# Surrogate-model predictions for possibly hypothetical materials

Calculations on Rb3PbCl5 [Pnma, no. 62] with ML-r2SCAN+rVV10 yield a mean electron mass of 2.60 electron masses.
With ML-r2SCAN+rVV10, we obtain for C36H42Cr [C2, no. 5] a mean electron mass of 15.0 electron masses.
Calculations on Ba3SiMoO8 [Fdd2, no. 43] with ML-r²SCAN yield a mean electron mass of 10.2 electron masses.
Calculations on Rb2TiBr5 [Pmmm, no. 47] with ML-r2SCAN+U+rVV10 yield a mean electron mass of 8.1 electron masses.
With ML-r2SCAN+rVV10, we obtain for C5H5CoN7O2 [P2_1/c, no. 14] a mean electron mass of 10.8 electron masses.
Calculations on Sr3LaScSi9N16 [C2/m] with ML-r²SCAN yield a mean electron mass of 2.03 electron masses.
Calculations on Zr2N2Po [C2/c, no. 15] with ML-r²SCAN yield a mean electron mass of 0.70 electron masses.
With ML-r2SCAN+rVV10, we obtain for RbSnGeSiP3 [Cmc21] a mean electron mass of 0.46 electron masses.
With ML-r2SCAN+rVV10, we obtain for LiAgZnS2 [C2/c] a mean electron mass of 0.31 electron masses.
With ML-r²SCAN, we obtain for Zn2SnGeP4 [C2/c, no. 15] a mean electron mass of 0.28 electron masses.
Calculations on RaCa2Sc2O6 [I4/mmm, no. 139] with ML-r²SCAN yield a mean electron mass of 0.92 electron masses.
With ML-r2SCAN+rVV10, we obtain for C8H6N3NaO2 [C2/c, no. 15] a mean electron mass of 5.7 electron masses.
Calculations on FrAgTeCl6 [P-3] with ML-r2SCAN+rVV10 yield a mean electron mass of 1.84 electron masses.
With ML-r2SCAN, without spin-orbit coupling, over all directions, we obtain for Y2TiO5 [Pnma, no. 62] a mean electron mass of 2.58 electron masses.
Calculations on Na2HgTeS [P21/m] with ML-r2SCAN+rVV10 yield a mean electron mass of 0.234 electron masses.
With ML-r2SCAN+rVV10, we obtain for BaInSbS4 [P2_1/m, no. 11] a mean electron mass of 0.75 electron masses.